None of the values below was calculated or measured; each is a machine-learned estimate of what the named method would yield. Some random noise has been added.

Within the estimated HSE06 approximation, the neutral-pair binding energy for a single Sr atom replacing Si and an interstitial Zr atom side by side in Si3N4 (P63/m) takes the value about 9.2 eV.
Applied to a vacant Y site next to S substituting for O in Y2O3, estimated HSE06 gives the pair dissociation energy (energy needed to split the neutral pair into isolated neutral defects) as 2.2 eV.
Evaluating the interfacial work of separation for Ta-ended CuAl2-type Ta2B(001) covered first with Cl impurities at 3.0e14 cm⁻² and then with NiAl(110) (remark: not checked against measurements) with estimated r2SCAN gives 0.92 J/m².
We consider the first-neighbour pair formed by the Zr vacancy and substitutional Ga on the Zr site in zircon, ZrSiO4, for which the estimated HSE06 neutral-pair binding energy is about -0.2 eV.
Turning to the interface between Ni(001) and rock salt-type TaN(001) containing 4.2e14 S atoms per square centimetre (remark: this method has passed no lab check, and failed one on pairs that react), the estimated r2SCAN+rVV10 work of separation after relaxation amounts to 1.8 J/m2.
The short answer is that the estimated HSE06 binding energy for the Ca-on-Si substitution adjacent to the H_i defect in SiGe, ordered as zinc blende (the real alloy is random) (remark: all defects neutral) is 2.0 eV.
The dopant segregation energy obtained with estimated r2SCAN for the Tl/Si(001) interface with C at a site normally held by Si (remark: an idealized interface) is -0.1 eV.
When Au occupying one Si site as a nearest neighbour of one Pd atom in an interstitial position in zircon, ZrSiO4 (remark: all defects neutral) is treated with estimated HSE06, the defect-pair binding energy is 5.0 eV.
For reference, the estimated r2SCAN+rVV10 relaxed work of separation (impurity left on the energetically preferred surface) for the Cr(110)/VN(110) (rock salt structure) boundary decorated with S at a coverage of 1/2 ML (remark: this method has passed no lab check, and failed one on pairs that react) is about 1.2 J/m².
The binding energy for bulk 2H-WS2 containing F on the S sublattice and B on the W sublattice as nearest neighbours (remark: all defects neutral), according to estimated HSE06, is 2.4 eV.
The impurity-modified work of separation obtained with estimated r2SCAN for the Mo(110)/A-type sesquioxide-type La2O3(0001) stack with 6.5 O atoms per square nanometre between the layers (remark: not checked against measurements) is about 1.4 J/m².
